Estimates for ideal, clean interfaces

{"formula": "Be(0001) bonded to SiO2(111) (α-cristobalite structure)", "xc": "ML-r²SCAN+rVV10", "remark": "this method failed a lab check: a work of adhesion's change between two substrates", "work of separation [J/m²]": 0.52}
{"formula": "LaRhO3(100) on Mg2Ge(110)", "xc": "ML-r²SCAN+rVV10", "work of separation [J/m²]": 2.49}